A fitted model's guesses for possibly hypothetical materials (not first-principles results).

Compound, Space group, System, Method, Remark, Result
Sr12Li3P5N3, P-62c, -, ML-PBEsol with spin–orbit coupling, -, ρ(300 K) 96 μΩ-cm
NaOsTeO6, #102, -, ML-DFT (r2SCAN), -, hole mass 5 m0
Ca2Al2Ge2O11, #114, -, ML-r2SCANh, without LO-TO splitting, top zone-centre optical mode 1050 1/cm
Cs2Pd2ThH6, Pnma, "(100) surface, from the bulk band edges", ML-hybrid DFT (HSE06), -, ionization energy 3.2 eV
"a-S-Ge-Te-Sb (29 at.% Ge, 17 at.% Te and 11 at.% Sb, balance S)", -, -, ML-DFT (r2SCAN), a learned potential made the glass, DC dielectric constant 15
TcBr3Cl, I41/amd, -, ML-r2SCAN+rVV10 and HSE06, -, ε(0) 7
PdCoO2(01-12)/SiO2(001) (I-42d) stack, -, -, ML-r2SCAN+rVV10 with HSE06 band edges, this method failed a lab check, n-type barrier height 3.9 eV
BaLi2Pd3, #191, -, ML-DFT (r2SCAN), -, rigidity modulus 29 GPa
niobium, #229, isolated Ge impurity, ML-DFT (r2SCAN), -, enthalpy of dissolution of the solute from its elemental form -1.0 eV
TiAl on diamond(110), -, -, ML-DFT (r2SCAN), -, interface energy 2.7 J/m²
HgCdTeSe, #160, "Li incorporated on the Hg sublattice (Li_Hg), under the most favorable growth conditions for the defect", ML-r2SCAN+rVV10 with HSE06 band edges, further charges may be stable, formation energy (E_F = E_g/2) 0.3 eV
Fe5Ga2P, I4/mcm, "Ga and Fe on each other's sites, charge: 0", ML-DFT (r2SCAN), -, formation energy of a close antisite pair 0.9 eV
monolayer TiS3 on a Cu(111) electrode, -, -, ML-r2SCAN+rVV10 with HSE06 band edges, this method failed a lab check, n-type barrier height 0.2 eV
Ti5Tl2Co2O14, #13, (011)-oriented surface, ML-r2SCAN+U, -, surface energy per unit area 0.7 J/m²
Li2NiF8, #14, -, ML-r2SCAN+U, -, formation enthalpy -1.9 eV atom⁻¹
C9H4Ag2Nb2O3, #15, -, ML-r2SCAN+rVV10, -, hole mass 2.4 m0
BPF6, #59, (001)-oriented surface, ML-r2SCAN+rVV10, -, surface energy per unit area 0.1 J/m²
Na3ScIn2S6, #12, As incorporated on the S sublattice (As_S), ML-r2SCAN+rVV10 with HSE06 band edges, further charges may be stable, (+/0) CTL above the VBM 1.0 eV
tetragonal MnV2O4, #88, -, ML-hybrid DFT (HSE06), -, estimated bandgap energy 2.5 eV
SrNiF4, #88, "(101)-oriented surface, from the bulk band edges", ML-DFT (r2SCAN), -, ionization energy 6.8 eV
LaLi5S4, #71, -, ML-DFT (r2SCAN), -, hole mass 1.0 m0
Li6TlIrO6, #166, -, ML-DFT (r2SCAN), -, hole mass 6 m0
K2Na2PoSe, #9, -, "ML-r2SCAN+rVV10, averaged at 300 K", -, direction-averaged hole mass 2.0 m0
Fr2SrTl11TeBr13, #4, -, ML-r2SCAN+rVV10, -, hole mass 1.3 m0
KAgS3O10, Pnma, -, ML-r2SCAN+U, -, estimated bandgap energy 4.2 eV
Al2GeTe, #122, N incorporated on the Te sublattice (N_Te), "an ML model of the study of a defect (r2SCAN+rVV10, against HSE06's band edges)", further charges may be stable, "formation energy of the defect with the Fermi level at mid-gap, under growth conditions that favour it 2.7 eV"
monolayer α-In2Se3 (octahedral In down) on a CoSi2(111) electrode, -, -, ML-r2SCAN+rVV10, -, unrelaxed work of adhesion 1.2 J/m²
Zr4Au2Mg5, #71, -, ML-r2SCAN+rVV10, -, rigidity modulus 36 GPa
C12H19BO4, #2, (10-1)-oriented surface, ML-DFT (r2SCAN), -, ionization energy 5.2 eV
Ca3Al2Si4Ir6, #143, -, ML-DFT (r2SCAN), without LO-TO splitting, top zone-centre optical mode 486 1/cm
Pb3Mo electrode on a-HfO2, -, -, ML-DFT (r2SCAN), a learned potential made the glass, unrelaxed W_sep 0.3 J/m²
(Si3AsN3BrF7)(Si3AsN3F8)3, #1, (10-1)-oriented surface, ML-r2SCAN+rVV10, -, surface energy per unit area 0.2 J/m²